Estimated by a model fitted to DFT

Crystal; Symmetry; System; Functional; Remark; Result
m-HfO2; -; C substitutional on Hf neighboring an Ag substitutional on Hf; surrogate HSE06; shallow levels aren't counted; transition level above valence band (-5/-7) 5.58 eV
4H-SiC; #186; antisite Si on the C sublattice neighboring a Mg substitutional on C; ML-HSE06; -; binding energy (positive if they attract) (Mg_C(+2) + Si_C(0) → Mg_C–Si_C(+2)) 1.09 eV